At the ML-r²SCAN+rVV10 level, Ag3WTe4 [P21] (at 300 K) shows a lattice thermal conductivity of 0.75 W/(m K).